Machine-learning estimates, not calculations

Within ML-estimated r2SCAN, Si_i diffusion in monoclinic ordered Hf0.5Zr0.5O2 (Pc, No. 7) (ordered ferroelectric, net charge 0) is found to have a migration barrier of 1.29 eV.
Bi on C's site next to O on C's site in C (Fd-3m) was studied in ML-HSE06 (remark: shallow levels aren't counted), where its E(-1/-2) - E_VBM equals 5.01 eV.
Within surrogate r2SCAN, interstitial vanadium diffusion in cubic ZnTe (F-43m, No. 216) (zinc-blende, triply positive) is found to have a migration barrier of 1.03 eV.
Within estimated r2SCAN, P_i diffusion in cubic AlAs (F-43m, No. 216) (zinc-blende, singly positive) is found to have a migration barrier of 0.96 eV.